Values estimated by a neural network for possibly hypothetical materials (not simulated directly).

With ML-r²SCAN+rVV10, we obtain for a-WOxNy (O:N = 50:50) (remark: a learned potential made the glass) a volumetric mass density of 8.3 g/cm3.

With ML-RPBE, we obtain for a cubic IrSr2(111) slab (space group Fm-3m) a DFT-RPBE adsorption energy E_ads of H of -0.7 eV.

With ML-DFT (r2SCAN), we obtain for a hexagonal Al5GaBa5(0001) slab (space group P-6m2) a surface energy of 0.5 J/m2.

Calculations on NiAl(110) on Ta2O5(110) (B-type pentoxide structure) with ML-r²SCAN+rVV10 with HSE06 band edges yield an electron barrier height of 1.4 eV.

With an ML model of a learned potential, we obtain for a-Si0.81Ti0.19O2 a volumetric mass density of 2.3 g/cm3.

Calculations on a monoclinic Ge2OSe(001) slab (space group P21/m) with ML-r²SCAN+rVV10 yield an ionization energy of 5.0 eV.

With an ML model of a learned potential, we obtain for a-Sb28Se41Te31 a volumetric mass density of 5.5 g/cm3.

Calculations on CdIrSiO6 (space group C2) with ML-DFT (r2SCAN) yield a CBM effective mass of 4 m0.

With ML-r²SCAN with HSE06 band edges, we obtain for S on F's site in LiAuF4 (space group C2/c) (remark: further charges may be stable) a trap level Et − Ev (+/0) of 1.9 eV.

With ML-DFT (r2SCAN), we obtain for tetragonal Sb5Hf4I (space group I4/mmm) an estimated Eg of 0.0 eV.

Calculations on amorphous Si42Sn41Y17 oxynitride with 71% N with ML-r²SCAN+rVV10 (remark: a learned potential made the glass) yield an E_form of -1.4 eV per atom.

With ML-DFT (r2SCAN), we obtain for orthorhombic LaBS3 (space group Pna21) a hole mass of 2.8 m0.

With ML-DFT (r2SCAN), we obtain for a body-centered cubic Th(211) slab a surface energy of 1.2 J/m2.

Calculations on orthorhombic In2PdEu (space group Cmcm) with ML-DFT (PBEsol) yield a resistivity ρ at 300 K of 22 micro-ohm cm.

Calculations on ScNi3Si2 (space group C2/m) with ML-DFT (r2SCAN) yield an estimated Eg of 0.0 eV.

Calculations on a P_i center in orthorhombic TiO2 (space group Pbca) with an ML model of the study of a defect (r²SCAN, against HSE06's band edges) (remark: further charges may be stable) yield an energy of formation of the defect with the Fermi energy at the gap centre, in the growth limit that favours it of -2.7 eV.

With ML-r²SCAN with HSE06's shift, we obtain for a-Ca29Se14Te57 (remark: a learned potential made the glass; this method failed a lab check) an estimated Tauc optical gap of 1.3 eV.

With ML-r²SCAN+rVV10, we obtain for bilayer Ge2PS2 (remark: this method failed a lab check) a W_sep of 0.28 J/m2.

Calculations on P63/mmc Co(10-10) on Pnma NiSi(111) with ML-r²SCAN+rVV10 (remark: this method failed a lab check) yield an ideal work of separation of 4.1 J/m2.

With ML-DFT (r2SCAN), we obtain for the interface between W3Ni and amorphous SiO2 (remark: a learned potential made the glass; this method failed a lab check) an EWF of 4.2 eV.

With ML-DFT (r2SCAN), we obtain for rhombohedral Gd3B9Sb4O28 (space group R3c) a CBM effective mass of 0.7 m0.

With ML-DFT (r2SCAN), we obtain for an orthorhombic MnYC2(010) slab (space group Pnma) a surface energy of 1.8 J/m2.

With ML-r²SCAN+rVV10, we obtain for La(111) on WSi-ended W5Si3(110) (W5Si3 structure) (remark: this method failed a lab check) an ideal work of separation of 3.2 J/m2.

With ML-r²SCAN+rVV10, we obtain for bilayer HgBi2S4 (remark: this method failed a lab check) a W_sep of 0.50 J/m2.

With ML-DFT (r2SCAN), we obtain for a monoclinic BiTlCsCl5(110) slab (space group C2/c) an ionization energy of 6.5 eV.

Calculations on HfB2 on AlGaN2(0001) with ML-DFT (r2SCAN) yield an interfacial energy of 0.1 J/m2.

Calculations on orthorhombic Cr7AcCa9SrO25 (space group P212121) with ML-r²SCAN+U yield an estimated Eg of 0.4 eV.

Calculations on PtTe on GaN(10-10) with ML-DFT (r2SCAN) yield an interfacial energy of 1.5 J/m2.

With ML-DFT (r2SCAN), we obtain for orthorhombic Cu2MoHf3 (space group Cmmm) a bulk modulus of 145 GPa.

With ML-DFT (PBEsol), we obtain for trigonal Ni2ScYGe2 (space group P-3m1) an estimated Eg of 0.0 eV.

Calculations on Pnma MoGe2(101) on F-43m BAs(110) with ML-r²SCAN+rVV10 with HSE06 band edges (remark: this method failed a lab check) yield an electron barrier height of 1.3 eV.

With ML-DD-RSH-CAM, we obtain for an Y_Mg center in tetragonal TiMg3SrN4 (space group I41/a) (remark: further charges may be stable) a trap level Et − Ev (+/0) of 3.6 eV.